Estimates, from a fitted model

# ML-estimated elastic stiffness constant C12 [GPa]
Xe0.97Sn0.03 3.12
CrSnFe 69
Au0.94Pd0.06 158
Y3Co3Ni10O2 [P6/mmm, hexagonal] 111
P0.6Tl0.4 22.4
Si3Sr 41.0
Nb0.66Mo0.34 145
Al0.2Ge0.8 38.0